Estimates for ideal, clean interfaces

a film of P6/mmm HfB$_2$ (0001) on R3m MoS$_2$ (0001) was studied in surrogate r2SCAN+rVV10 (remark: this method failed a lab check: work of separation), where its work of separation equals 2.92 J/m².
a film of Pnnm Ti$_2$Se (100) on P$\bar{3}$m1 Nd$_2$O$_2$Se (0001) was studied in surrogate r2SCAN+rVV10 (remark: this method failed a lab check: work of separation), where its work of separation equals 1.61 J/m².
a film of P$\bar{3}$m1 PtSe$_2$ (0001) on R$\bar{3}$m BaTiF$_6$ (01$\bar{1}$2) was studied in surrogate r2SCAN+rVV10 (remark: this method failed a lab check: work of separation), where its work of separation equals 0.19 J/m².
Within surrogate r2SCAN+rVV10, a film of I4/mmm Mn$_2$Au (001) on Pm$\bar{3}$n Nb$_3$Ge (100) is found to have a work of separation of 3.59 J/m².